Values estimated by a neural network for materials that may not exist:

NaY2NbSe6 (P21/c)
functional: ML-r2SCAN, quasi-harmonic to first order
mean linear thermal expansion at 300 K by r2SCAN: 17.1 10⁻⁶/K

Zr7ScFe3Ge2 (P-1)
functional: ML-r2SCAN, quasi-harmonic to first order
mean linear thermal expansion at 300 K by r2SCAN: 9.1 10⁻⁶/K

Ba(BF<sub>4</sub>)<sub>2</sub> (No. 12)
functional: ML-r²SCAN
mean linear thermal expansion at 300 K: 24.2 ppm/K

actinium aluminum germanide Ac<sub>3</sub>AlGe (No. 221)
functional: ML-r2SCAN, quasi-harmonic to first order
mean linear thermal expansion at 300 K by r2SCAN: 11.2 10⁻⁶/K

Hf<sub>6</sub>Ti<sub>7</sub>SiNi<sub>16</sub>Ge<sub>7</sub> (No. 6)
functional: ML-r2SCAN, quasi-harmonic to first order
mean linear thermal expansion at 300 K by r2SCAN: 9.3 10⁻⁶/K

LiSc<sub>2</sub>AsSe<sub>2</sub> (No. 166)
functional: ML-r2SCAN+rVV10, quasi-harmonic to first order
mean linear thermal expansion at 300 K by r2SCAN: 16.4 10⁻⁶/K

yttrium aluminum silicide Y<sub>3</sub>AlSi<sub>5</sub> (No. 225)
functional: ML-r2SCAN, quasi-harmonic to first order
mean linear thermal expansion at 300 K by r2SCAN: 12.6 10⁻⁶/K

calcium indium silicide CaIn<sub>2</sub>Si<sub>2</sub> (No. 164)
functional: ML-r²SCAN
mean linear thermal expansion at 300 K: 12.6 ppm/K

yttrium gallium iridium oxide Y<sub>3</sub>GaIr<sub>4</sub>O<sub>14</sub> (No. 19)
functional: ML-r2SCAN, quasi-harmonic to first order
mean linear thermal expansion at 300 K by r2SCAN: 6.4 10⁻⁶/K

calcium magnesium ruthenium oxide Ca<sub>2</sub>MgRuO<sub>6</sub> (No. 7)
functional: ML-r2SCAN+rVV10, quasi-harmonic to first order
mean linear thermal expansion at 300 K by r2SCAN: 9.2 10⁻⁶/K

BaSrLa2Sm2O4F8 (F222)
functional: ML-r2SCAN, quasi-harmonic to first order
mean linear thermal expansion at 300 K by r2SCAN: 13.6 10⁻⁶/K

LiLu<sub>2</sub>Be<sub>15</sub> intermetallic (No. 187)
functional: ML-r2SCAN, quasi-harmonic to first order
mean linear thermal expansion at 300 K by r2SCAN: 11.8 10⁻⁶/K

NiAl2O4 (Imma)
functional: ML-r²SCAN
mean linear thermal expansion at 300 K: 4.9 ppm/K

tungsten molybdenum sulfide WMoS<sub>8</sub> (No. 1)
functional: ML-r2SCAN+rVV10
mean linear thermal expansion at 300 K: 11.1 ppm/K

rubidium platinum telluride Rb<sub>2</sub>PtTe<sub>2</sub> (No. 71)
functional: ML-r²SCAN
mean linear thermal expansion at 300 K: 19.8 ppm/K

Zr<sub>5</sub>Ga<sub>3</sub> intermetallic (No. 193)
functional: ML-r2SCAN+rVV10, quasi-harmonic to first order
mean linear thermal expansion at 300 K by r2SCAN: 8.0 10⁻⁶/K

Ba<sub>2</sub>SiO<sub>4</sub> (No. 8)
functional: ML-r2SCAN, quasi-harmonic to first order
mean linear thermal expansion at 300 K by r2SCAN: 13.2 10⁻⁶/K

yttrium titanium fluoride Y<sub>3</sub>TiF<sub>6</sub> (No. 206)
functional: ML-r2SCAN, quasi-harmonic to first order
mean linear thermal expansion at 300 K by r2SCAN: 12.3 10⁻⁶/K

MgAu<sub>2</sub> intermetallic (No. 194)
functional: ML-r²SCAN
mean linear thermal expansion at 300 K: 17.1 ppm/K

Cu<sub>2</sub>CrGa intermetallic (No. 216)
functional: ML-r2SCAN, quasi-harmonic to first order
mean linear thermal expansion at 300 K by r2SCAN: 17.1 10⁻⁶/K

Yb3IrC4 (C2/m)
functional: ML-r²SCAN
mean linear thermal expansion at 300 K: 8.9 ppm/K

BaSc<sub>4</sub>Al<sub>5</sub> intermetallic (No. 123)
functional: ML-r2SCAN, quasi-harmonic to first order
mean linear thermal expansion at 300 K by r2SCAN: 13.3 10⁻⁶/K

RbKZnPb (Amm2)
functional: ML-r2SCAN, quasi-harmonic to first order
mean linear thermal expansion at 300 K by r2SCAN: 29.5 10⁻⁶/K

Ba3Ca2HfP2O12 (P-1)
functional: ML-r²SCAN
mean linear thermal expansion at 300 K: 10.6 ppm/K